To the reader: each result here is what a machine-learned model estimates the named functional would give, not a calculation or measurement. Some random noise has been added.

The table lists the surrogate HSE06 pair binding energy for neutral pair from neutral constituents (positive if bound) for Cuᵢ–Fe(Mo) in 2H-MoS₂ as 1.0 eV.
The surrogate r²SCAN value of the bulk-to-interface segregation energy for the Ru_i defect at the interface between Zr (hcp) and Si (111) (remark: an idealized interface) is -2.94 eV.
Based on surrogate HSE06, the complex binding energy (neutral defects, isolated defects minus complex) for the carbon-scandium pair (C(Ge)–Sc(Ge)) in zinc-blende Si0.5Ge0.5 (F-43m, an ordered alloy) is estimated at about 0.6 eV.
In the case of an overlayer of Rh (111) on MgO (110) with N at a dose of 4.8e14 cm^-2 at the buried interface (remark: not checked against measurements), the work of adhesion (energy per area to part the interface into relaxed surfaces, leaving the impurity where the energy is lower) from surrogate r²SCAN is 1.1 J m⁻².
The table lists the surrogate r²SCAN work of separation (relaxed, with the impurity staying on whichever surface gives the lower energy) for CoAl (110)/Co-terminated CoSi (111) with 9.8 atoms/nm² of O between film and substrate (remark: not checked against measurements) as 1.15 J m⁻².
Turning to the Ta (110)-on-GaN (10-10) interface carrying 9.9 O atoms per square nanometre (remark: not checked against measurements), the surrogate r²SCAN impurity-modified work of separation amounts to about 0.85 J m⁻².
What does surrogate r²SCAN+rVV10 give for the relaxed film-substrate work of separation of In (101)/YAlO3 (100) with H at 11.4 atoms per nm² between film and substrate (remark: this method failed a lab check: a work of adhesion's change between two substrates)? 0.4 J m⁻².
Surrogate r²SCAN+rVV10 predicts the separation energy per unit area (after relaxation, impurity kept on the side that minimizes the energy) for Ta (110) on BeO (11-20) with O at an areal density of 8.2 nm^-2 between them (remark: this method failed a lab check: a work of adhesion's change between two substrates) to be 1.2 J m⁻².
